# Approximate values from a learned model for possibly hypothetical materials (not simulated directly)

| crystal | symmetry | functional | reflectance (650 nm) [%] |
|---|---|---|---|
| Zr2TaAgC | P4/mmm | ML-r2SCAN | 48.8 |
| GaRh4Ca2Si3 | No. 115 | ML-r2SCAN | 62.3 |